ScGa3S6 (I41/amd), temperature: 300 by ML-r2SCAN+rVV10 -> mean lattice thermal conductivity with one isotope of each element at 300 K by the Boltzmann equation in r2SCAN 2.58 W/(m K)
Ti(0001) on Ni2B(101) (CuAl2 structure) by ML-r2SCAN+rVV10 (remark: this method failed a lab check) -> work of separation 5.36 J/m²
V12Sn3As (R-3) by ML-r2SCAN -> formation energy -0.19 eV per atom
MgZn3Al4Ga4O16 (Pm, monoclinic) by ML-r2SCAN -> predicted band gap 3.43 eV
Ca2V2O7 (C2/m), V on Ca's site by ML-HSE06 (remark: further charges may be stable) -> transition level above valence band (+1/0) 3.58 eV
V in Co at 850 K by ML-r2SCAN -> free energy of segregation to grain boundaries -0.18 eV
SrZnBiSb (P-43m, cubic) by ML-r2SCAN+rVV10 -> bulk modulus 42.7 GPa
amorphous Al2O3-Nb2O5-ZrO2-SiO2 (24.2 mol% Nb2O5, 21 mol% ZrO2 and 17.7 mol% SiO2, balance Al2O3) by ML-r2SCAN+rVV10 (remark: a learned potential made the glass) -> Young's modulus 110 GPa
Al3Sc (111) in contact with MgTiO3 (10−14) (ilmenite structure) by ML-r2SCAN+rVV10 with HSE06 band edges -> electron barrier 0.79 eV
Zn5Te4S (P3m1, trigonal), 300 K by ML-r2SCAN -> isotopically pure lattice thermal conductivity 7.7 W/(m K)
Cu host with Ge solute at T = 550 K by ML-r2SCAN -> free energy of segregation to grain boundaries -0.39 eV
ScPt12B6 (Cmc21) by ML-r2SCAN -> predicted band gap 0.00 eV
Ni host with K solute at T = 550 K by ML-r2SCAN -> free energy of segregation to grain boundaries -2.01 eV
Si2Ag3As2Rh3 (P-31m, trigonal) by ML-PBEsol -> predicted band gap 0.00 eV
CsRb2InI4 (P2/m, monoclinic) by ML-r2SCAN+rVV10 -> hole mass 3.8 m_e
Ga2SiSnTe7 (P21) by ML-r2SCAN -> mean lattice thermal conductivity with one isotope of each element at 300 K by the Boltzmann equation in r2SCAN 0.93 W/(m K)